| formula | symmetry | system | theory | surface energy [J/m2] |
|---|---|---|---|---|
| (20-23) SrRh2Si surface | P63/mmc | - | ML-r2SCAN | 1.3 |
| TiPu2Si | P42/mmc | (001) surface | ML-r2SCAN | 1.4 |